Learned estimates of DFT results for known or invented materials (not first-principles results)

With ML-r2SCAN, we obtain for Ba2Ni4GaSb3 (space group P-4m2) an absorption cross section per unit volume of a small sphere in water from 400 to 700 nm of 24.4 μm²/μm³.